Estimates for ideal, clean interfaces

orthorhombic MoP2(010) on orthorhombic Ge2ON2(010) by ML-predicted r2SCAN+rVV10 (remark: this method failed a lab check: work of separation) → ideal work of separation 2.4 J m⁻²
hexagonal ThNi2(10-11) on tetragonal Hf2Si(211) by ML-predicted r2SCAN+rVV10 → ideal work of separation 3.5 J m⁻²
cubic HoHg(111) on orthorhombic BaI2(001) by ML-predicted r2SCAN+rVV10 (remark: this method failed a lab check: work of separation) → ideal work of separation 1 J m⁻²
monoclinic CuAl(11-2) on tetragonal NbAs(001) by ML-predicted r2SCAN+rVV10 → ideal work of separation 3.6 J m⁻²
monoclinic Nb6C5(11-1) on hexagonal Mg(10-10) by ML-predicted r2SCAN+rVV10 → ideal work of separation 3 J m⁻²
tetragonal VNi3(001) on tetragonal SnO2(101) by ML-predicted r2SCAN+rVV10 (remark: this method failed a lab check: work of separation) → ideal work of separation 3.7 J m⁻²
R-3m CuRhO2(10-11) on P63/mmc CuScO2(10-10) by ML-predicted r2SCAN+rVV10 → ideal work of separation 2.1 J m⁻²
tetragonal AcOBr(001) on cubic K2PtCl6(100) by ML-predicted r2SCAN+rVV10 → ideal work of separation 0.2 J m⁻²
orthorhombic TaNi3(001) on monoclinic Ni3Sn4(100) by ML-predicted r2SCAN+rVV10 → ideal work of separation 3.6 J m⁻²
Cr(110)/ZrSi(210) interface by ML-predicted r2SCAN+rVV10 (remark: this method has passed no lab check, and failed one on pairs that react) → ideal work of separation 3.4 J m⁻²
cubic Ni3Si(111) on hexagonal BeO(11-20) by ML-predicted r2SCAN+rVV10 (remark: this method failed a lab check: work of separation) → ideal work of separation 1 J m⁻²
tetragonal NiF2(110) on cubic Ca3SnO(110) by ML-predicted r2SCAN+rVV10 → ideal work of separation 1.2 J m⁻²